{"formula": "Y3Ga5O12 garnet", "case": "H_i center", "xc": "an ML model of the study of a defect (r2SCAN, against HSE06's band edges)", "remark": "further charges may be stable", "defect's formation energy in mid-gap, under the growth that favours it [eV]": 0.61}
{"formula": "magnesium metal", "sg": "P6/mmm, No. 191", "case": "single germanium impurity atom", "xc": "ML-r²SCAN", "heat of solution from its element [eV]": -0.29}
{"formula": "amorphous Si73Al27 oxynitride with 26% N", "xc": "ML-r2SCAN+rVV10", "remark": "a learned potential made the glass", "Young's modulus [GPa]": 125}
{"formula": "K2MgSiSe4", "sg": "I-42m", "xc": "ML-r2SCAN+rVV10", "formation energy [eV per atom]": -1.21}
{"formula": "Sc3V2Ga5Rh10", "sg": "P4/mmm", "case": "(100) surface", "xc": "ML-r²SCAN", "work function [eV]": 4.39}
{"formula": "W3Ca on amorphous ZrO2 with 2 O/nm² between them", "xc": "ML-r²SCAN", "remark": "a learned potential made the glass; this method failed a lab check", "effective work function [eV]": 3.55}
{"formula": "cuprous aluminate (10-10) surface", "sg": "P6_3/mmc, No. 194", "case": "from the bulk band edges", "xc": "ML-r²SCAN", "ionization energy [eV]": 5.25}
{"formula": "Al3Sc(111) on MgCO3(10−14)", "xc": "ML-r2SCAN+rVV10 with HSE06 band edges", "electron barrier [eV]": 2.23}
{"formula": "monolayer MoSi2N4 on Rh(100)", "xc": "ML-r2SCAN+rVV10 with HSE06 band edges", "remark": "this method failed a lab check", "electron barrier [eV]": 0.40}
{"formula": "magnesium antimonide (MgSb)", "sg": "Pbca, No. 61", "xc": "ML-r2SCAN+rVV10", "electron effective mass [electron masses]": 0.34}
{"formula": "C16H14N2OS", "sg": "P2_1, No. 4", "xc": "ML-r2SCAN+rVV10", "remark": "without LO-TO splitting", "highest zone-center phonon [cm⁻¹]": 3221}
{"formula": "BiCu2AsS4", "sg": "Pmn2_1, No. 31", "xc": "ML-r²SCAN", "electronic permittivity by r2SCAN": 11.7}
{"formula": "Gd3TiBe2Tl7Mo (001) surface", "sg": "P1, No. 1", "xc": "an ML model of the study of adsorption in HSE06 (starting from r2SCAN+rVV10's structures)", "adsorption energy of HCOO by HSE06 [eV]": -2.90}
{"formula": "barium yttrium silver telluride (BaYAgTe3)", "sg": "Cmcm, No. 63", "case": "Sn_Te center", "xc": "ML-r2SCAN+rVV10 with HSE06 band edges", "remark": "further charges may be stable", "transition level above valence band (0/-1) [eV]": 0.62}
{"formula": "Zr6Sb2P (10-11) surface", "sg": "P-62m, No. 189", "xc": "ML-r²SCAN", "adsorption energy of CO by r2SCAN [eV]": -3.28}
{"formula": "Sr3Ge2P4", "sg": "P2_1/c, No. 14", "xc": "ML-HSE", "predicted band gap [eV]": 1.50}